Surrogate-model predictions

ML-r2SCAN+rVV10 gives cubic ZrB12(100) on a hexagonal Hf5Si3(10-10) substrate a work of separation of 4.5 J/m². ML-r2SCAN+rVV10 predicts that a Sc(0001) coating on TiO2(101) (rutile structure) (remark: this method failed a lab check: a work of adhesion's change between two substrates) has a work of separation of 3.55 J/m². ML-r2SCAN+rVV10 gives trigonal V6C5(0001) on a cubic SrMg(111) substrate a work of separation of 2.53 J/m². ML-r2SCAN+rVV10 predicts that cubic YPt2(110) on a cubic HfMo2(110) substrate has a work of separation of 4.73 J/m².